Machine-learning estimates, not calculations

| Compound | Method | Remark | W_sep [J/m^2] |
|---|---|---|---|
| Si(100)/orthorhombic SrZrO3(010) stack | ML-r2SCAN+rVV10 | - | 1.41 |
| Fm-3m Au(111) on I4/mmm KAgO(110) | ML-r2SCAN+rVV10 | this method failed a lab check: work of separation | 0.71 |
| LiBr(100)/BaCu4S3(010) stack | ML-r2SCAN+rVV10 | - | 0.38 |
| SmRh(100)/KHoS2(10-14) stack | ML-r2SCAN+rVV10 | this method failed a lab check: work of separation | 1.61 |
| LuN(100)/ferroelectric orthorhombic ZrO2(100) stack | ML-r2SCAN+rVV10 | - | 1.61 |
| I4/m Zr5Te4(100) on Imm2 Cu2SnTe3(121) | ML-r2SCAN+rVV10 | - | 0.91 |
| WC(11-20)/Sr3V2O8(0001) stack | ML-r2SCAN+rVV10 | this method failed a lab check: work of separation | 1.94 |
| Pt3Sn(111)–LiF(110) (rock salt structure) interface | ML-r2SCAN+rVV10 | this method failed a lab check: a work of adhesion's change between two substrates | 0.59 |
| Ti(10-11)/FeB(210) stack | ML-r2SCAN+rVV10 | - | 4.39 |
| Ta2C(10-10)/FeNi(100) stack | ML-r2SCAN+rVV10 | - | 4.92 |
| Cm ScAl3N4(010) [wurtzite (11-20)] on P2/c YTaO4(001) | ML-r2SCAN+rVV10 | - | 2.79 |
| Zr5Si3(10-10)/ZrRu(110) stack | ML-r2SCAN+rVV10 | - | 4.35 |
| Ti3B4(001)/cubic GaN(110) stack | ML-r2SCAN+rVV10 | this method failed a lab check: work of separation | 3.4 |
| Ba(110)–NiSi(210) (MnP structure) interface | ML-r2SCAN+rVV10 | this method has passed no lab check, and failed one on pairs that react | 2.3 |
| Tl(0001)/NbIr3(111) stack | ML-r2SCAN+rVV10 | - | 2.32 |
| InBi(001)/Nb5Si3(110) stack | ML-r2SCAN+rVV10 | - | 2.25 |
| NiSi2(110)/Sb2Te3(0001) stack | ML-r2SCAN+rVV10 | this method failed a lab check: work of separation | 0.45 |
| La(111)–LiCl(110) (rock salt structure) interface | ML-r2SCAN+rVV10 | this method failed a lab check: a work of adhesion's change between two substrates | 0.63 |
| MnPd(001)/PbZrO3(001) stack | ML-r2SCAN+rVV10 | this method failed a lab check: work of separation | 1.64 |
| TaB2(0001)/Co2MnGa(110) stack | ML-r2SCAN+rVV10 | - | 5.02 |
| Bi2Te3(0001)/RuS2(100) stack | ML-r2SCAN+rVV10 | - | 0.62 |
| Ce(001) on Zr-ended Zr2SnC(0001) (211 MAX structure) | ML-r2SCAN+rVV10 | this method has passed no lab check, and failed one on pairs that react | 2.62 |
| Pt2Si3(0001)/Ca5P3O12F(11-20) stack | ML-r2SCAN+rVV10 | this method failed a lab check: work of separation | 0.92 |
| Ce(001)–PtSi(011) (MnP structure) interface | ML-r2SCAN+rVV10 | this method has passed no lab check, and failed one on pairs that react | 3.31 |
| Ba3MgNb2O9(10-12)/cubic SrZrO3(110) stack | ML-r2SCAN+rVV10 | - | 2.73 |
| Fm-3m BaSe(100) on I4/mmm Rb2HgO2(001) | ML-r2SCAN+rVV10 | - | 0.2 |
| Nb5Se4(110)/YZn(100) stack | ML-r2SCAN+rVV10 | - | 2.03 |
| Fm-3m Cu(110) on P2/c ZnWO4(010) | ML-r2SCAN+rVV10 | this method failed a lab check: work of separation | 0.97 |
| Cu3Au(111) on AlN(10−10) (wurtzite structure) | ML-r2SCAN+rVV10 | this method failed its lab check | 2 |
| TaB(111)/Y2Si2O7(010) stack | ML-r2SCAN+rVV10 | this method failed a lab check: work of separation | 1.67 |
| BaNiO3(10-10)/Sr3V2O8(0001) stack | ML-r2SCAN+rVV10 | - | 1.03 |
| Pt(110)/DyCl3(010) stack | ML-r2SCAN+rVV10 | this method failed a lab check: work of separation | 0.8 |